Surrogate-model predictions

Crystal; Method; Remark; Work of separation [J/m²]
ThSe(100) [Fm-3m]/Na4OI2(001) [I4/mmm] stack; estimated r2SCAN+rVV10; this method failed a lab check: work of separation; 0.2
Rh(001) on top of Sr-terminated SrHfO3(101); estimated r2SCAN+rVV10; this method failed a lab check: a work of adhesion's change between two substrates; 1.3
BaAg2(011) [Imma]/PtSi(100) [Pnma] stack; estimated r2SCAN+rVV10; -; 2.1
P4/nmm CuMnAs(100) on Fm-3m KF(100); estimated r2SCAN+rVV10; this method failed a lab check: work of separation; 0.5
Er(0001) [P6_3/mmc]/YCu5(10-10) [P6/mmm] stack; estimated r2SCAN+rVV10; -; 3
ZrRh3(110) [Pm-3m]/PtSn2(111) [Fm-3m] stack; estimated r2SCAN+rVV10; -; 3.3
Hf3Si2(110) [P4/mbm]/NbTe2(20-1) [C2/m] stack; estimated r2SCAN+rVV10; -; 2.6
AcH2(111) [Fm-3m]/SiO2(001) [P4_12_12] stack; estimated r2SCAN+rVV10; this method failed a lab check: work of separation; 2.3
AuSn(0001) [P6_3/mmc]/Sm2O2S(0001) [P-3m1] stack; estimated r2SCAN+rVV10; this method failed a lab check: work of separation; 0.8
AlPO4(10-10) [P3_121]/ZnPtF6(01-12) [R-3] stack; estimated r2SCAN+rVV10; -; 1.1
Ibam Ti6Ge5(010) on P4/nmm SnO(001); estimated r2SCAN+rVV10; this method failed a lab check: work of separation; 0.9
ScRh3(100) [Pm-3m]/CoPt(001) [P4/mmm] stack; estimated r2SCAN+rVV10; -; 5.6
P63/mmc SrIn2P2(0001) on P63/mmc InSe(0001); estimated r2SCAN+rVV10; -; 0.7
Cu15Si4(110) [I-43d]/Li2S(110) [Fm-3m] stack; estimated r2SCAN+rVV10; this method failed a lab check: work of separation; 1.1
Ti3AlN(100) [Pm-3m]/Ag3PO4(100) [P-43n] stack; estimated r2SCAN+rVV10; this method failed a lab check: work of separation; 3.1
BaZrO3(110) [Pm-3m]/CsCl(110) [Pm-3m] stack; estimated r2SCAN+rVV10; -; 0.8
Al(001) on TaN-ended TaN(11−21) (ε-TaN structure); estimated r2SCAN+rVV10; this method has passed no lab check, and failed one on pairs that react; 2.5
Pm-3m MgPd(110) on Pm-3m ScPt(111); estimated r2SCAN+rVV10; -; 2.5
AlInP2(001) [P-4m2] [zincblende (100)]/RuTe2(100) [Pa-3] stack; estimated r2SCAN+rVV10; -; 0.7
YSi2(103) [I4_1/amd]/GaP(110) [F-43m] stack; estimated r2SCAN+rVV10; this method failed a lab check: work of separation; 1
I4/m Nb4N5(100) on Pnma MoGe2(001); estimated r2SCAN+rVV10; -; 2.5
MoSi2(001) [I4/mmm]/Bi2Sn2O7(110) [Fd-3m] stack; estimated r2SCAN+rVV10; this method failed a lab check: work of separation; 1.5
ScB2(0001) [P6/mmm]/HfN(100) [Fm-3m] stack; estimated r2SCAN+rVV10; -; 4.1
La(111) on LaAlO3(11−20) (rhombohedral perovskite structure); estimated r2SCAN+rVV10; this method failed a lab check: a work of adhesion's change between two substrates; 1.7